- AlAs2LuO8 (C2, #5): ML-r2SCAN+rVV10 shifted to the HSE06 gap static index of refraction (electronic only) 1.71
- AgScSSe (P63mc): ML-r2SCAN shifted to the HSE06 gap with spin–orbit coupling static index of refraction (electronic only) 2.76
- H7LaZn2 (P4_12_12, #92): ML-r2SCAN shifted to the HSE06 gap static index of refraction (electronic only) 2.29
- BrCl8I3Se2Tl4 (Cm, #8): ML-r2SCAN+rVV10 shifted to the HSE06 gap static index of refraction (electronic only) 2.39
- Br4Cl8MgNi2Pb3 (P2_1, #4): ML-r2SCAN+U+rVV10 shifted to the HSE06 gap static index of refraction (electronic only) 2.04
- F3HK2O5STe (P2_1/c, #14): ML-r2SCAN shifted to the HSE06 gap static index of refraction (electronic only) 1.61
- BeGaO5Sr (C2/c, #15): ML-r2SCAN shifted to the HSE06 gap static index of refraction (electronic only) 1.96
- BiCeNbO6 (P2_1/c, #14): ML-r2SCAN shifted to the HSE06 gap with spin–orbit coupling static index of refraction (electronic only) 2.37
- HRb2SbZn (P2_1/m, #11): ML-r2SCAN+rVV10 shifted to the HSE06 gap static index of refraction (electronic only) 2.39
- Ba2HO3Tl (Pmmn, #59): ML-r2SCAN shifted to the HSE06 gap static index of refraction (electronic only) 2.18
- GaS3TeTlZn (P1, #1): ML-r2SCAN+rVV10 shifted to the HSE06 gap static index of refraction (electronic only) 2.69
- ISbSeSnTe (P321, #150): ML-r2SCAN+rVV10 shifted to the HSE06 gap static index of refraction (electronic only) 3.79
- Pd2S2Sb2Se7 (Cm, #8): ML-r2SCAN+rVV10 shifted to the HSE06 gap static index of refraction (electronic only) 4.03
- CrS3 (P2_1/c, #14): ML-r2SCAN+rVV10 shifted to the HSE06 gap static index of refraction (electronic only) 2.96
- C6Cl6LaNO8Se (P-1, #2): ML-r2SCAN+rVV10 shifted to the HSE06 gap static index of refraction (electronic only) 1.81
- BaSr2MnTe4 (Cmcm): ML-r2SCAN+rVV10 shifted to the HSE06 gap static index of refraction (electronic only) 2.41
- BrH3LiN (P2_1, #4): ML-r2SCAN shifted to the HSE06 gap with spin–orbit coupling static index of refraction (electronic only) 1.60
- La4LiNa3O4Se4 (Pmc2_1, #26): ML-r2SCAN shifted to the HSE06 gap static index of refraction (electronic only) 2.20
- Ca3Ge6N4O9 (P3, #143): ML-r2SCAN shifted to the HSE06 gap static index of refraction (electronic only) 1.82
- Ba2GaSiP (P21/m): ML-r2SCAN+rVV10 shifted to the HSE06 gap static index of refraction (electronic only) 3.82
- Ga5O14SiY3 (P321, #150): ML-r2SCAN shifted to the HSE06 gap static index of refraction (electronic only) 1.83
- GeC (P4/m): ML-r2SCAN shifted to the HSE06 gap static index of refraction (electronic only) 2.60
- Bi3F18GaIn2 (R-3, #148): ML-r2SCAN shifted to the HSE06 gap with spin–orbit coupling static index of refraction (electronic only) 1.62
- Al2Lu2O7Sr (I4/mmm, #139): ML-r2SCAN shifted to the HSE06 gap static index of refraction (electronic only) 1.89